Rough figures, taken from calculations and perturbed at random

approximate HSE06 run on ordered Hf0.5Zr0.5O2 (Pc), Ta_{Hf}–O_{i} pair, modeled as an ordered alloy (remark: the host may rearrange around Ta_Hf–O_i(+3)) finished: transition level below conduction band (+3/+1) = 4.69 eV
approximate HSE06 run on monoclinic HfO2 (P21/c), In on Hf's site next to Si on Hf's site finished: binding energy (positive if they attract) (Fermi level at mid-gap) = 0.2 eV
approximate HSE06 run on diamond cubic silicon, Bi_{Si}–Ni_{i} pair finished: binding energy (positive if they attract) (Bi_Si(0) + Ni_i(0) → Bi_Si–Ni_i(0)) = -0.21 eV
approximate HSE06 run on InGaZnO4 (P2/m), Al on Ga's site next to a vacancy of In, an ordered alloy (remark: the host may rearrange around Al_Ga–v_In(0); Al_Ga–v_In(-2) can rearrange into a lower defect; Al_Ga–v_In can rearrange into a lower defect) finished: transition level above valence band (0/-2) = 1.31 eV
approximate HSE06 run on wurtzite GaN (P63mc), As on N's site next to P on N's site finished: binding energy (positive if they attract) (As_N(+1) + P_N(+1) → As_N–P_N(+2)) = 1.31 eV
approximate HSE06 run on monoclinic ZrO2 (P21/c), F on O's site next to Sr on Zr's site (remark: the host may rearrange around F_O–Sr_Zr(+1)) finished: transition level above valence band (+1/-1) = 1.42 eV
approximate HSE06 run on cubic gallium(III) arsenide, C_{As}–S_{As} pair finished: binding energy (positive if they attract) (C_As(-1) + S_As(+1) → C_As–S_As(0)) = 0.42 eV
approximate HSE06 run on zinc-blende silicon carbide, Al_{Si}–O_{C} pair finished: binding energy (positive if they attract) (Fermi level at the conduction band's bottom) = 1.43 eV
approximate HSE06 run on cubic indium sesquioxide, N_{O}–Sn_{In} pair (remark: the host may rearrange around N_O–Sn_In(+3)) finished: transition level above valence band (+3/+2) = 1.32 eV
approximate HSE06 run on silicon dioxide (SiO2) (P3221), Ca hopping between interstitial positions, α-quartz, q = +2 finished: migration barrier (along [0 0 1]) = 0.37 eV
approximate HSE06 run on alpha-quartz GeO2 (P3121), Hf on Ge's site next to Y on Ge's site (remark: Hf_Ge–Y_Ge(-1) is lower with its parts further apart; Y_Ge can rearrange into a lower defect) finished: binding energy (positive if they attract) (Fermi level at mid-gap) = -0.57 eV
approximate r2SCAN run on calcium fluoride (CaF2) (Fm-3m), Si hopping between interstitial positions, fluorite-type, q = +4 (remark: 8 of the search's elastic bands or relaxations gave no result, which could hide a lower path; r2SCAN's barrier changed by -0.53 eV from the smaller supercell to the larger, so it may not be converged in the cell's size; Not every hop of the path was converged in the final supercell; The lowest form's or the saddle's largest moves, in the smaller cell and then in HSE06, add up to over 0.8 Å, so HSE06's value is less sure) finished: migration barrier (in all three dimensions) = 1.56 eV
approximate HSE06 run on zinc-blende gallium(III) phosphide (F-43m), O_{P}–V_{Ga} pair finished: transition level below conduction band (0/-1) = 1.7 eV
approximate HSE06 run on germanium (Ge) (Fd-3m), B hopping between interstitial positions, diamond-cubic, q = +1 finished: migration barrier (in all three dimensions) = 0.12 eV
approximate HSE06 run on HfSiO4 (I41/amd), Al on Si's site next to a vacancy of O finished: binding energy (positive if they attract) (Al_Si(-1) + v_O(+2) → Al_Si–v_O(+1)) = 1.46 eV
approximate HSE06 run on α-aluminium oxide (R-3c), Cl_{O}–Zn_{Al} pair finished: binding energy (positive if they attract) (Cl_O(+1) + Zn_Al(-1) → Cl_O–Zn_Al(0)) = 0.85 eV
approximate r2SCAN run on indium(III) phosphide (InP) (F-43m), Co hopping between interstitial positions, zinc-blende, q = +1, unpaired electrons: 2 (remark: The search reached its limit of time before it had tried every likely hop, so a lower path is likelier than usual) finished: migration barrier (in all three dimensions) = 0.76 eV
approximate HSE06 run on monoclinic gallia, F_{O}–V_{Ga} pair (remark: v_Ga can rearrange into a lower defect) finished: binding energy (positive if they attract) (F_O(+1) + v_Ga(-1) → F_O–v_Ga(0)) = 1.11 eV
approximate HSE06 run on wurtzite aluminum nitride, C_{N}–Sc_{Al} pair finished: binding energy (positive if they attract) (C_N(-1) + Sc_Al(0) → C_N–Sc_Al(-1)) = -0.1 eV
approximate HSE06 run on cubic diamond (carbon), Si_{C}–H_{i} pair finished: binding energy (positive if they attract) (Si_C(0) + H_i(-1) → Si_C–H_i(-1)) = 0.48 eV
approximate r2SCAN run on SnO (P4/nmm), Si migration by the interstitial mechanism, tetragonal, charge 0 (remark: In r2SCAN a form with the displaced host atom further from the guest, or the host further rearranged, lies up to 0.2 eV below the lowest compact form; In r2SCAN, at the lowest form, the triplet lies only +0.07 eV from the closed shell before it relaxes, and no path was calculated in it) finished: migration barrier (within the (0 0 1) plane) = 2.2 eV
approximate HSE06 run on c-boron nitride, C_{B}–V_{N} pair (remark: C_B–v_N can rearrange into a lower defect; v_N can rearrange into a lower defect) finished: binding energy (positive if they attract) (C_B(+1) + v_N(+1) → C_B–v_N(+2)) = -0.19 eV